crystal, space group, theory, remark, result
LaNb on amorphous ZrO2, -, ML-DFT (r2SCAN), a learned potential made the glass; this method failed a lab check, effective work function (EWF) 3.57 eV
non-crystalline B31.6Nb6O62.4, -, ML-r²SCAN+rVV10, a learned potential made the glass, formation energy per atom -2.58 eV/atom
hexagonal BaRhSi2, No. 194, ML-hybrid DFT (HSE06), -, estimated band gap Eg 0.00 eV
TaIr3 on AlGaSb2(110), -, ML-DFT (r2SCAN), -, interfacial energy 0.96 J/m2
"non-crystalline Ga–Zn–Y–O–N (24.6 at.% Ga, 13.4 at.% Zn, 6.7 at.% Y, 45.4 at.% O and 10 at.% N)", -, an ML model of a learned potential, -, mass density 4.48 g/cc
non-crystalline GeSbTe (atomic ratio Ge:Sb:Te = 35:9:56), -, ML-r²SCAN+D3, a learned potential made the glass, formation energy per atom 0.04 eV/atom
cubic CsMgNbO4, No. 216, ML-hybrid DFT (HSE06), -, estimated band gap Eg 6.06 eV
Sc2Pt8P, Amm2, ML-DFT (r2SCAN), -, estimated band gap Eg 0.00 eV
tetragonal Ge4CdTe5, No. 82, ML-r²SCAN+rVV10, -, hole mass 0.303 mₑ
RbSc4BiC10S4N16, P-1, ML-DFT (r2SCAN), -, G 14.2 GPa
interface between Mo2N and Ga2AsSb (110), -, ML-DFT (r2SCAN), -, interfacial energy 1.06 J/m2
monoclinic Rb4NaPu3O12, No. 12, ML-r²SCAN+U, -, electron effective mass m* 4.2 mₑ
orthorhombic Co3ZnN, No. 63, ML-DFT (r2SCAN), -, K0 193 GPa
Si0.46875Ge0.53125/ZnS0.375Se0.625 on Si(001), -, ML-HSE06 with spin–orbit coupling, this method failed a lab check, conduction-band offset (ZnS0.375Se0.625 minus Si0.46875Ge0.53125) 0.11 eV
"non-crystalline Al–Si–Sc–O–N (19.3 at.% Al, 16.5 at.% Si, 4.4 at.% Sc, 41.8 at.% O and 17.9 at.% N)", -, ML-DFT (r2SCAN), a learned potential made the glass, estimated energy gap including band tails 3.19 eV
amorphous B2O3/In2AsP insulator-semiconductor interface, -, "ML-r²SCAN with hybrid band edges, after melting in r²SCAN", this method failed a lab check, CBO (B2O3 relative to In2AsP) 5.11 eV